Task: estimate the ML-r2SCAN+rVV10 result for a MgCu<sub>2</sub> (100) [Fd-3m]/CuGaS<sub>2</sub> (110) [I-42d] junction.
Answer: interface dipole -0.8 eV